Estimates for ideal, clean interfaces

Compound, Functional, Remark, Work of separation [J m⁻²]
Cmcm CaTi2O4(001) on a Cmcm Zr3AlN(001) substrate, ML-predicted r2SCAN+rVV10, -, 2.27
Fm-3m Rh(111) on a P4/mmm FePd(001) substrate, ML-predicted r2SCAN+rVV10, -, 5.29
Fd-3m LaRu2(110) on a P6_3/m Nb3Te4(10-10) substrate, ML-predicted r2SCAN+rVV10, -, 2.39
Ta(110) on YAlO3(010) (orthorhombic perovskite structure), ML-predicted r2SCAN+rVV10, this method failed a lab check: a work of adhesion's change between two substrates, 2.85
P6_3/mmc SrCuAs(11-20) on a R3m Sb2TeSe2(0001) substrate, ML-predicted r2SCAN+rVV10, -, 0.6
P6_3/mmc Hf3Al3C5(0001) on a P6/mmm YSi2(10-10) substrate, ML-predicted r2SCAN+rVV10, -, 2.34
Fm-3m Ar(100) on a R-3c Al2O3(11-23) substrate, ML-predicted r2SCAN+rVV10, -, 0.19
Os(0001) on Zr-ended CaZrO3(010) (orthorhombic perovskite structure), ML-predicted r2SCAN+rVV10, this method failed a lab check: a work of adhesion's change between two substrates, 1.76
P2_13 PdGa(111) on a P6_3/mmc MoTe2(0001) substrate, ML-predicted r2SCAN+rVV10, this method failed a lab check: work of separation, 1.09
I4/mmm SrGa4(101) on a P6/mmm TiB2(0001) substrate, ML-predicted r2SCAN+rVV10, -, 3.87
Pm-3n V3Sb(110) on I41/a SrZnF4(101), ML-predicted r2SCAN+rVV10, this method failed a lab check: work of separation, 2.45
P6_3/mmc Tb(10-11) on a Fm-3m MgO(100) substrate, ML-predicted r2SCAN+rVV10, this method failed a lab check: work of separation, 0.83
Ga(010) on MgCO3(10−14) (calcite structure), ML-predicted r2SCAN+rVV10, this method failed a lab check: a work of adhesion's change between two substrates, 0.29
Fm-3m ThP(100) on a Pm-3m NdB6(111) substrate, ML-predicted r2SCAN+rVV10, -, 1.42
Pnma CaSnO3(001) on a Cmce BaB2Se6(001) substrate, ML-predicted r2SCAN+rVV10, -, 0.46
Cmcm ZrSi(010) on a Pm-3m K3OI(100) substrate, ML-predicted r2SCAN+rVV10, this method failed a lab check: work of separation, 1.36